# Learned estimates of DFT results

ML-r2SCAN run on GaPd3Ca2Si4 [P-4m2, No. 115] finished: estimated Eg = 0.00 eV
ML-r2SCAN run on CrMnGeC [P-3m1, No. 164] finished: estimated Eg = 0.00 eV
ML-r2SCAN run on IrVAg2 [P42/mmc, No. 131] finished: estimated Eg = 0.00 eV
ML-r2SCAN run on Ru3V [P63/mmc, No. 194] finished: estimated Eg = 0.00 eV
ML-r²SCAN+rVV10 run on C9H16BNS [Cc] finished: estimated Eg = 3.74 eV
ML-r²SCAN+U run on V6TiCa2SiO20 [R-3, No. 148] finished: estimated Eg = 0.85 eV
ML-r²SCAN+rVV10 run on Li2CsSb [P-3m1, No. 164] finished: estimated Eg = 1.04 eV
ML-r²SCANh run on Sn23GdTeO48F3 [P-4, No. 81] finished: estimated Eg = 1.39 eV